# Neural-network predictions for known or invented materials (not calculations)

amorphous SiO2/HfO2 with an oxide layer of Hf was studied in ML-r2SCAN (remark: a learned potential made the glass; this method failed a lab check; the HfO2 is largely crystalline), where its V_t shift equals -0.171 V.